{"formula": "GaSb/amorphous Mg₀.₉Hf₀.₁O₁.₁ interface", "xc": "ML-r2SCAN with hybrid band edges", "remark": "a learned potential made the glass; this method failed a lab check", "electron tunneling barrier [eV]": 1.98}
{"formula": "Si/amorphous Ho₀.₇Mg₀.₃O₁.₃₅ interface", "xc": "ML-r2SCAN with hybrid band edges", "remark": "a learned potential made the glass; this method failed a lab check; 4f levels left out", "electron tunneling barrier [eV]": 1.59}
{"formula": "GaP/amorphous La₂Si₂O₇ interface", "xc": "ML-r2SCAN with hybrid band edges", "remark": "a learned potential made the glass; this method failed a lab check", "electron tunneling barrier [eV]": 2.22}
{"formula": "amorphous La0.8Dy0.2O1.29N0.14 on GaN", "xc": "ML-r2SCAN with hybrid band edges", "remark": "a learned potential made the glass; this method failed a lab check; 4f levels left out", "electron tunneling barrier [eV]": 1.21}
{"formula": "GaN/amorphous B₀.₇Ti₀.₃O₁.₆₅ interface", "xc": "ML-r2SCAN with hybrid band edges", "remark": "a learned potential made the glass; this method failed a lab check", "electron tunneling barrier [eV]": 1.90}
{"formula": "amorphous Si0.6Hf0.4Te1.45N0.36 on monolayer WSe2", "xc": "ML-r2SCAN with hybrid band edges", "remark": "a learned potential made the glass; this method failed a lab check", "electron tunneling barrier [eV]": 0.73}
{"formula": "GaN/amorphous B₀.₅Zr₀.₅O₁.₀₇N₀.₄₆ interface", "xc": "ML-r2SCAN with hybrid band edges", "remark": "a learned potential made the glass; this method failed a lab check", "electron tunneling barrier [eV]": 1.65}
{"formula": "GaP/amorphous Al₀.₆Y₀.₄O₁.₅ interface", "xc": "ML-r2SCAN with hybrid band edges", "remark": "a learned potential made the glass; this method failed a lab check", "electron tunneling barrier [eV]": 1.61}
{"formula": "GaN/amorphous Ti₀.₅Y₀.₅O₀.₃₉N₀.₉₁ interface", "xc": "ML-r2SCAN with hybrid band edges", "remark": "a learned potential made the glass; this method failed a lab check", "electron tunneling barrier [eV]": 0.30}
{"formula": "3C-SiC/amorphous Zr₀.₉Al₀.₁S₁.₉₅ interface", "xc": "ML-r2SCAN with hybrid band edges", "remark": "a learned potential made the glass; this method failed a lab check", "electron tunneling barrier [eV]": 1.11}
{"formula": "3C-SiC/amorphous Al₀.₆Si₀.₄O₁.₇ interface", "xc": "ML-r2SCAN with hybrid band edges", "remark": "a learned potential made the glass; this method failed a lab check", "electron tunneling barrier [eV]": 2.90}
{"formula": "GaAs/amorphous MgO₀.₇₃N₀.₁₈ interface", "xc": "ML-r2SCAN with hybrid band edges, after melting in r2SCAN", "remark": "this method failed a lab check", "electron tunneling barrier [eV]": 0.78}
{"formula": "GaN/amorphous Al₀.₈Ca₀.₂O₁.₀₂N₀.₂₅ interface", "xc": "ML-r2SCAN with hybrid band edges", "remark": "a learned potential made the glass; this method failed a lab check", "electron tunneling barrier [eV]": 1.96}
{"formula": "amorphous P0.6Si0.4O1.7 on SiGe", "xc": "ML-r2SCAN with hybrid band edges", "remark": "a learned potential made the glass; this method failed a lab check", "electron tunneling barrier [eV]": 4.05}
{"formula": "ML MoTe₂/amorphous Er₀.₆Sc₀.₄O₁.₅ interface", "xc": "ML-r2SCAN with hybrid band edges", "remark": "a learned potential made the glass; this method failed a lab check; 4f levels left out", "electron tunneling barrier [eV]": 2.72}
{"formula": "GaAs/amorphous PrO₁.₂₉N₀.₁₄ interface", "xc": "ML-r2SCAN with hybrid band edges", "remark": "a learned potential made the glass; this method failed a lab check; 4f levels left out", "electron tunneling barrier [eV]": 1.44}
{"formula": "Si/amorphous Si₀.₆Al₀.₄O₁.₈ interface", "xc": "ML-r2SCAN with hybrid band edges", "remark": "a learned potential made the glass; this method failed a lab check", "electron tunneling barrier [eV]": 2.46}
{"formula": "Si₃Ge/amorphous Ga₂O₃ interface", "xc": "ML-r2SCAN with hybrid band edges", "remark": "a learned potential made the glass; this method failed a lab check", "electron tunneling barrier [eV]": -0.42}
{"formula": "Si₃Ge/amorphous ScO₀.₉₁N₀.₃₉ interface", "xc": "ML-r2SCAN with hybrid band edges", "remark": "a learned potential made the glass; this method failed a lab check", "electron tunneling barrier [eV]": 1.32}
{"formula": "amorphous Nb0.9Lu0.1O2.4 on Ge", "xc": "ML-r2SCAN with hybrid band edges", "remark": "a learned potential made the glass; this method failed a lab check", "electron tunneling barrier [eV]": 1.13}
{"formula": "amorphous B0.7La0.3O1.5 on 4H-SiC", "xc": "ML-r2SCAN with hybrid band edges", "remark": "a learned potential made the glass; this method failed a lab check", "electron tunneling barrier [eV]": 2.16}
{"formula": "amorphous Al0.6Si0.4N1.13 on InGaAs2", "xc": "ML-r2SCAN with hybrid band edges", "remark": "a learned potential made the glass; this method failed a lab check", "electron tunneling barrier [eV]": 2.30}
{"formula": "4H-SiC/amorphous Mg₂Al₂O₅ interface", "xc": "ML-r2SCAN with hybrid band edges", "remark": "a learned potential made the glass; this method failed a lab check", "electron tunneling barrier [eV]": 0.53}
{"formula": "Ge₇Sn/amorphous Zr₀.₇Sc₀.₃O₁.₁₃N₀.₄₈ interface", "xc": "ML-r2SCAN with hybrid band edges", "remark": "a learned potential made the glass; this method failed a lab check", "electron tunneling barrier [eV]": 2.06}
{"formula": "amorphous Si2Ta2O9 on monolayer WS2", "xc": "ML-r2SCAN with hybrid band edges", "remark": "a learned potential made the glass; this method failed a lab check", "electron tunneling barrier [eV]": 0.99}
{"formula": "GaN/amorphous Ca₀.₈B₀.₂O₁.₁ interface", "xc": "ML-r2SCAN with hybrid band edges", "remark": "a learned potential made the glass; this method failed a lab check", "electron tunneling barrier [eV]": 1.60}
{"formula": "4H-SiC/amorphous Be₀.₅Ti₀.₅O₀.₉₁N₀.₃₉ interface", "xc": "ML-r2SCAN with hybrid band edges", "remark": "a learned potential made the glass; this method failed a lab check", "electron tunneling barrier [eV]": -0.54}
{"formula": "InGaP₂/amorphous Al₀.₅Zr₀.₅O₁.₂₇N₀.₃₂ interface", "xc": "ML-r2SCAN with hybrid band edges", "remark": "a learned potential made the glass; this method failed a lab check", "electron tunneling barrier [eV]": 1.47}
{"formula": "GaN/amorphous La₀.₆Ta₀.₄O₁.₉ interface", "xc": "ML-r2SCAN with hybrid band edges", "remark": "a learned potential made the glass; this method failed a lab check", "electron tunneling barrier [eV]": 1.82}
{"formula": "4H-SiC/amorphous Al₀.₇Nb₀.₃O₁.₈ interface", "xc": "ML-r2SCAN with hybrid band edges", "remark": "a learned potential made the glass; this method failed a lab check", "electron tunneling barrier [eV]": 0.26}
{"formula": "GaN/amorphous N₀.₇Zr₀.₃O₂.₃₅ interface", "xc": "ML-r2SCAN with hybrid band edges", "remark": "a learned potential made the glass; this method failed a lab check", "electron tunneling barrier [eV]": 2.07}
{"formula": "ML WS₂/amorphous Al₀.₉Zr₀.₁O₁.₅₅ interface", "xc": "ML-r2SCAN with hybrid band edges", "remark": "a learned potential made the glass; this method failed a lab check", "electron tunneling barrier [eV]": 1.94}